This document contains no calculations or measurements, only machine-learned estimates of what each named method would give. Some random noise has been added.

Our ML-HSE06 estimate of the neutral-state binding energy for one Se atom in place of a host O atom and a single F interstitial side by side in SiO2 (P3221) is about 0.2 eV.
With exchange and correlation described by ML-HSE06, the pair binding energy (neutral charge states, negative if unbound) for a single Ba atom replacing Al in the first coordination shell of substitutional N on the As site in AlAs (F-43m) is 1.7 eV.
Result for a complex of one O atom in place of a host N atom and an interstitial Au atom at nearest-neighbour separation in Si3N4 (P63/m), ML-HSE06 level, pair binding energy (energy of the isolated neutral defects minus that of the neutral pair): 2.62 eV.
In the case of wurtzite ZnO with Cu on the Zn sublattice sitting right next to B substituting for Zn, the defect-pair binding energy (all species neutral, positive for attraction) from ML-HSE06 is about 1.9 eV.
For a system consisting of LaAlO3 with Hf at a site normally held by La sitting right next to the Al vacancy, the ML-HSE06 pair binding strength (energy by which the neutral pair lies below its separate neutral constituents) is 4.2 eV.
Estimated binding energy for the Br-on-O substitution paired with the Ni interstitial at nearest-neighbour distance in GeO2 (P42/mnm) (remark: all defects neutral) (ML-HSE06): -0.6 eV.
[ML-HSE06] The pair dissociation energy (energy needed to split the neutral pair into isolated neutral defects) for the 1NN complex of an interstitial Zn atom with the Ru interstitial in LaAlO3 is 1.3 eV.
